ML estimates for materials that may not exist (not calculations):

ML-r2SCAN meta-GGA gives the Sn–Ni exchange defect in Ni₉SnGe₂ (space group P4/mmm) (charge: 0) an energy to exchange two nearby atoms of 1.68 eV.

ML-r2SCAN meta-GGA gives the Nb–Zr exchange defect in Zr₂NbC₃ (space group Immm) (charge: 0) an energy to exchange two nearby atoms of -0.05 eV.

ML-r2SCAN meta-GGA predicts that Al and Na on each other's sites in Fr8Na3LiAl4F24 (space group R3) (charge: 0) has an energy to exchange two nearby atoms of 2.15 eV.

ML-r2SCAN meta-GGA gives the Ca–Al exchange defect in Ca₄Al₂O (space group I4₁/amd) (charge: 0) an energy to exchange two nearby atoms of 2.97 eV.